Ge0.2Pb0.8O2 displays an ML-estimated elastic constant C33 of 243 gigapascals.